Crystal; Space group; Case; Method; Remark; Result
cubic ordered Ba₀.₂₅Sr₀.₇₅F₂; Pm3̄m; Sr-site vanadium, under the most favorable growth conditions for the defect; ML-r2SCAN with HSE06 band edges; further charges may be stable; formation energy with the Fermi level at midgap 0.08 eV
spinel CuRh₂Se₄; -; -; ML-DFT-r2SCAN; -; electrical resistivity at 300 K 201 μΩ·cm
amorphous Ta65Hf24Si11 oxide; -; -; ML-DFT-r2SCAN; a learned potential made the glass; low-frequency dielectric constant 15.6
R-3m MgCN2(11-20) on P21 Te2O5(001); -; -; ML-r2SCAN+rVV10 with HSE06 band edges; -; valence band offset Ev(MgCN₂) − Ev(Te₂O₅) 1.88 eV
monoclinic MgMo₂O₇ (0 0 1); P2₁/c; -; ML-DFT-r2SCAN; -; ionisation energy 8.28 eV
amorphous Si78Sr22 oxide; -; -; ML-DFT-r2SCAN; a learned potential made the glass; estimated band gap including tail states 4.33 eV
tetragonal CaAl₂Se₄; P4/nbm; Al_{Se}; ML-DFT-HSE06; further charges may be stable; (+1/0) level relative to the valence band maximum 2.17 eV
Ir(001) on Ni2B(101) (CuAl2 structure); -; -; ML-r2SCAN+rVV10; this method failed a lab check; work of separation (WoS) 5.09 J/m2